Compound  Functional  Remark  Unrelaxed work of adhesion [J/m²]
Cd on top of a-HfO2, with 4.5 O/nm² at the interface  ML-r²SCAN  a learned potential made the glass  2.91
Al3Ta on amorphous SiO2  ML-r²SCAN  a learned potential made the glass  0.75
SiTa on top of a-Al2O3  ML-r²SCAN  a learned potential made the glass  1.33
Ir3W on top of a-Al2O3, with 4.5 O/nm² at the interface  ML-r²SCAN  a learned potential made the glass  2.02
CoLu on top of a-HfSiO4  ML-r²SCAN  a learned potential made the glass  2.23
PtZn on top of a-ZrO2  ML-r²SCAN  a learned potential made the glass  1.41
Hf3Lu on amorphous Al2O3  ML-r²SCAN  a learned potential made the glass  3.86
TlPt on top of a-ZrO2  ML-r²SCAN  a learned potential made the glass  0.37